Machine-learning estimates, not calculations

Fm-3m KBr(110) on Fm-3m Na2O(110) / surrogate r2SCAN+rVV10 / work of separation 0.49 J/m^2
hexagonal LaZn5(11-21) covered by tetragonal Ta4N5(001) / surrogate r2SCAN+rVV10 / work of separation 2.2 J/m^2
hexagonal WSe2(0001) covered by cubic BP(110) / surrogate r2SCAN+rVV10 / work of separation 0.32 J/m^2
orthorhombic Sr3P4(110) covered by cubic C(100) / surrogate r2SCAN+rVV10 / work of separation 2.25 J/m^2
orthorhombic Mg2SiO4(100) covered by rhombohedral Sr2NBr(10-11) / surrogate r2SCAN+rVV10 / work of separation 0.9 J/m^2
orthorhombic CaTi2O4(001) covered by B2 ThTe(110) / surrogate r2SCAN+rVV10 / work of separation 1.47 J/m^2
monoclinic TaSe3(001) covered by body-centered cubic V(100) / surrogate r2SCAN+rVV10 / work of separation 2.9 J/m^2
bcc Cs(110) covered by tetragonal Hf2Si(101) / surrogate r2SCAN+rVV10 / work of separation 0.7 J/m^2
SnSe(100) (Pnma) covered by tetragonal ZnF2(100) / surrogate r2SCAN+rVV10 / work of separation 0.34 J/m^2
rhombohedral RbTmO2(10-14) covered by cubic SrMg(110) / surrogate r2SCAN+rVV10 (remark: this method failed a lab check: work of separation) / work of separation 0.89 J/m^2
La(111)/OsO2(110) (rutile structure) / surrogate r2SCAN+rVV10 (remark: this method has passed no lab check, and failed one on pairs that react) / work of separation 4.44 J/m^2
hexagonal CrSb(10-10) covered by orthorhombic Cr3C2(101) / surrogate r2SCAN+rVV10 / work of separation 2.6 J/m^2
hexagonal WB2(10-12) covered by trigonal Ta2C(10-10) / surrogate r2SCAN+rVV10 / work of separation 5.33 J/m^2
hexagonal TaB2(10-11) covered by trigonal Ti6O(0001) / surrogate r2SCAN+rVV10 / work of separation 4.32 J/m^2
P-AuBr(001) covered by hexagonal MoTe2(0001) / surrogate r2SCAN+rVV10 / work of separation 0.24 J/m^2
hexagonal SrCuAs(10-10) covered by chalcopyrite CuAlTe2(001) / surrogate r2SCAN+rVV10 / work of separation 1.21 J/m^2
tetragonal Rb2HgO2(001) covered by tetragonal BaCu2O2(001) / surrogate r2SCAN+rVV10 / work of separation 1.03 J/m^2
P63/mmc Be(0001) on I4/mmm Sr2TiO4(001) / surrogate r2SCAN+rVV10 (remark: this method failed a lab check: work of separation) / work of separation 1.31 J/m^2
chalcopyrite AgAlTe2(101) covered by 3C-Ag(100) / surrogate r2SCAN+rVV10 (remark: this method failed a lab check: work of separation) / work of separation 1.1 J/m^2
I4/mmm VNi3(112) on P63/mmc Pt2B(0001) / surrogate r2SCAN+rVV10 / work of separation 4.56 J/m^2
orthorhombic SiS2(010) covered by cubic LaPt2(110) / surrogate r2SCAN+rVV10 (remark: this method failed a lab check: work of separation) / work of separation 0.76 J/m^2
P6/mmm YGa2(11-20) on P42/mnm TaO2(110) / surrogate r2SCAN+rVV10 / work of separation 2.15 J/m^2
Fd-3m LaMg2(110) on I-42m Cu2ZnGeSe4(101) / surrogate r2SCAN+rVV10 (remark: this method failed a lab check: work of separation) / work of separation 2.42 J/m^2
A15 W(110) covered by hexagonal Cd(0001) / surrogate r2SCAN+rVV10 / work of separation 2.66 J/m^2
Pnma SrNbO3(101) on I4/mmm TiGa3(001) / surrogate r2SCAN+rVV10 / work of separation 2.34 J/m^2
rhombohedral LaCuO2(11-20) covered by cubic LaMg(110) / surrogate r2SCAN+rVV10 (remark: this method failed a lab check: work of separation) / work of separation 1.39 J/m^2
monoclinic BaTi2O5(10-1) covered by orthorhombic YGe(010) / surrogate r2SCAN+rVV10 (remark: this method failed a lab check: work of separation) / work of separation 1.56 J/m^2
P63/m Nb3Se4(11-20) on P-31m CdAs2O6(10-10) / surrogate r2SCAN+rVV10 (remark: this method failed a lab check: work of separation) / work of separation 1.46 J/m^2
trigonal Ta2C(0001) covered by orthorhombic YSi(001) / surrogate r2SCAN+rVV10 / work of separation 3.21 J/m^2
hexagonal AlN(10-10) covered by rhombohedral LiPb(10-11) / surrogate r2SCAN+rVV10 (remark: this method failed a lab check: work of separation) / work of separation 1.51 J/m^2
Fm-3m Co2MnGa(100) on P63/mmc TlInS2(0001) / surrogate r2SCAN+rVV10 (remark: this method failed a lab check: work of separation) / work of separation 0.91 J/m^2
rhombohedral Ga2O3(10-11) covered by δ-TaNi3(100) / surrogate r2SCAN+rVV10 (remark: this method failed a lab check: work of separation) / work of separation 2.82 J/m^2